Estimated by a model fitted to DFT

corundum (Al2O3), C_Al-Sn_Al complex | estimated HSE06 (remark: shallow levels aren't counted) | ε(-3/-4) − E_V: 6.58 eV
WC-type TaN, vacancy-mediated Na_Ta (V_Ta partner) | ML-estimated r2SCAN | energy barrier for diffusion (excluding formation): 3.5 eV
bixbyite In2O3 [Ia-3], B_In-Ti_In complex | surrogate HSE06 (remark: shallow levels aren't counted) | thermodynamic charge transition level (+2/+1) from the valence band: 0.48 eV
β-Si3N4, complex of Zn at a site normally held by Si and Fe at an interstitial site at nearest-neighbour separation | surrogate HSE06 | energy released by the reaction Zn_Si(-2) + Fe_i(+1) → Zn_Si–Fe_i(-1): 1.88 eV
cubic BN, carbon atom occupying a boron site paired with substitutional titanium on the boron sublattice | ML-predicted HSE06 (remark: shallow levels aren't counted) | -1/-2 thermodynamic level (from VBM): 5.46 eV
rutile (TiO2), nearest-neighbour configuration of the N interstitial and the Hf_Ti substitutional defect | ML-predicted HSE06 (remark: shallow levels aren't counted) | ε(+1/0) referenced to the valence band edge: 1.82 eV
zinc-blende InP, Be on In's site next to C on P's site | ML-predicted HSE06 | association energy for Be_In(-1) + C_P(-1) → Be_In–C_P(-2): -0.63 eV
cubic AlAs, Ge_Al-Al_i pair | surrogate HSE06 | Fermi-level-dependent binding energy at the conduction band's bottom: 0.43 eV
wurtzite GaN, Cu_i defect with Ge on the Ga sublattice as its nearest neighbour | ML-HSE06 | binding energy of the 0 complex: 0.78 eV
SnO2 [P42/mnm], migration of interstitial germanium, rutile, charge +4 | ML-estimated r2SCAN | migration barrier: 0.59 eV
zinc-blende ZnSe, C_int [+2] | surrogate HSE06 | kinetic barrier to long-range diffusion: 1.04 eV
Si [Fd-3m], Br(i) in charge state -1, diamond-cubic | estimated r2SCAN | kinetic barrier to long-range diffusion: 1.08 eV
baddeleyite-type HfO2, Ca at a site normally held by Hf and Na at a site normally held by Hf on neighbouring sites | surrogate HSE06 | complex binding energy, Ca_Hf(0) + Na_Hf(0) → Ca_Hf–Na_Hf(0): 1.13 eV
zinc-blende ZnTe, interstitial F next to interstitial N | ML-HSE06 (remark: shallow levels aren't counted) | 0/-1 ionization level above the VBM: 0.73 eV
zinc-blende CdTe [F-43m], Zr substituting for Cd directly beside the Cu_i defect | surrogate HSE06 | binding energy at E_F = the conduction band's bottom: 0.29 eV
hexagonal La2O3, 1NN complex of the C-on-La substitution with substitutional Sc on the La site | estimated HSE06 (remark: shallow levels aren't counted) | +1/-3 level, VBM-referenced: 4.05 eV
InGaZnO4 [P2/m], N_O-W_Ga complex, an ordered alloy | estimated HSE06 | binding energy (positive if they attract) (N_O(-1) + W_Ga(+2) → N_O–W_Ga(+1)): 1.49 eV
4H-SiC, Si-site Sn with an adjacent Si vacancy in the -1 charge state | ML-estimated r2SCAN | hopping barrier for long-range diffusion: 3.78 eV
wurtzite AlN, O_N-Zr_Al complex | ML-predicted HSE06 (remark: shallow levels aren't counted) | transition level above valence band (0/-1): 4.83 eV
SiGe, ordered as zinc blende (the real alloy is random), Bi substituting for Ge next to La substituting for Ge | ML-HSE06 | binding energy (positive if they attract) (Bi_Ge(+1) + La_Ge(0) → Bi_Ge–La_Ge(+1)): 0.13 eV
HfZrO4 [Pc], interstitial Li atom and an interstitial N atom side by side, an ordered alloy | ML-HSE06 | binding energy (positive if they attract) (Li_i(+1) + N_i(+2) → Li_i–N_i(+3)): -0.13 eV
monoclinic ZrO2, Nb_Zr-W_Zr complex | estimated HSE06 (remark: shallow levels aren't counted) | 0/-1 level relative to the VBM: 4.42 eV
low quartz (SiO2), F_i-Li_i pair | ML-predicted HSE06 (remark: shallow levels aren't counted) | +1/0 level relative to the VBM: 0.77 eV
wurtzite ZnO, Ni interstitial beside interstitial N | estimated HSE06 | binding energy (positive if they attract) (N_i(+1) + Ni_i(+2) → N_i–Ni_i(+3)): -0.61 eV